## EuAlTeO₆ [P312]
ML-r2SCAN shifted to the HSE06 gap results
refractive index at 589 nm (along c): 1.90

## K₂CoCl₂F₂ [Cmce]
ML-r2SCAN shifted to the HSE06 gap results
refractive index at 589 nm (along c): 1.61

## SrIn4Se7 [Pmmn]
ML-r2SCAN+rVV10 shifted to the HSE06 gap results
refractive index at 589 nm (along c): 2.87

## B₂As₂N₂Br₄Cl₆ [Cmce]
ML-r2SCAN+rVV10 shifted to the HSE06 gap results
refractive index at 589 nm (along c): 2.01

## Sr7Lu4Ti6Sn3O28 [P63mc]
ML-r2SCAN shifted to the HSE06 gap results
refractive index at 589 nm (along c): 2.20

## Mg₃MnCl₈ [Pm]
ML-r2SCAN+U+rVV10 shifted to the HSE06 gap results
refractive index at 589 nm (along c): 1.73

## FeF₂ [P4₂/mnm]
ML-r2SCAN shifted to the HSE06 gap results
refractive index at 589 nm (along c): 1.56

## Zn₂InAsP₄Se [P2₁]
ML-r2SCAN+rVV10 shifted to the HSE06 gap results
refractive index at 589 nm (along c): 3.52

## Na₃TiCo₃S₈ [R3̄m]
ML-r2SCAN shifted to the HSE06 gap results
refractive index at 589 nm (along c): 2.92

## Sr₂₄PaV₁₅O₆₄ [R3m]
ML-r2SCAN shifted to the HSE06 gap results
refractive index at 589 nm (along c): 1.92

## Ba₃In₄O₉ [R32]
ML-r2SCAN shifted to the HSE06 gap results
refractive index at 589 nm (along c): 2.05

## LiMnMoF6 [P42nm]
ML-r2SCAN+U shifted to the HSE06 gap results
refractive index at 589 nm (along c): 1.56

## CaSbAsO₆ [P3̄1c]
ML-r2SCAN+U shifted to the HSE06 gap results
refractive index at 589 nm (along c): 1.78

## KRbMn₂Fe₂Se₆ [R3̄m]
ML-r2SCAN+rVV10 shifted to the HSE06 gap results
refractive index at 589 nm (along c): 2.74

## AlLaV2O8 [I-4m2]
ML-r2SCAN shifted to the HSE06 gap results
refractive index at 589 nm (along c): 2.18

## AuNbBr₆ [P2]
ML-r2SCAN shifted to the HSE06 gap with spin–orbit coupling results
refractive index at 589 nm (along c): 2.78

## KNb₃O₆(TeO₃)₂ [Pbcm]
ML-r2SCAN shifted to the HSE06 gap results
refractive index at 589 nm (along c): 2.21

## CsRb₂CdF₅ [Immm]
ML-r2SCAN+rVV10 shifted to the HSE06 gap results
refractive index at 589 nm (along c): 1.50

## K3AgOs2Cl12 [P31m]
ML-r2SCAN+rVV10 shifted to the HSE06 gap results
refractive index at 589 nm (along c): 2.09

## SrLiTb₂Br₉ [P6₃/m]
ML-r2SCAN+rVV10 shifted to the HSE06 gap results
refractive index at 589 nm (along c): 1.95

## Cs4PtTe [P42/m]
ML-r2SCAN+rVV10 shifted to the HSE06 gap results
refractive index at 589 nm (along c): 2.41

## Zr₆CI₁₂ [R3̄]
ML-r2SCAN+rVV10 shifted to the HSE06 gap results
refractive index at 589 nm (along c): 3.05

## La2WSiO8 [P21/c]
ML-r2SCAN shifted to the HSE06 gap results
refractive index at 589 nm (along c): 2.00

## MgCdZnS₃ [Cc]
ML-r2SCAN+rVV10 shifted to the HSE06 gap results
refractive index at 589 nm (along c): 2.26